Estimates, from a fitted model

compound | ML-estimated band gap [electron volts]
Li2Cu(VO3)4, 2.02
RbZn4Ga5S12, 3.28
Cu0.99Fe0.01O, 1.50
Rb2AgTbBr5.09I0.91, 3.62
tetragonal Li2NiSnSe4 (I-4), 0.99
VZn2BiS6, 1.43
CsAlTe2, 2.76
GePbSe3, 1.56
Cd4Sb1.92Bi0.08I3, 1.81
Tl3Ga3Sn7S20, 2.19
In0.54Ga0.46P, 1.90
AgW2BiO8, 2.93
PdS1.2O0.8, 1.14
Li2CdSn2Se0.24S5.76, 2.64
Na2Si2Hg3Se8, 2.27
NaLiSb2S4, 1.52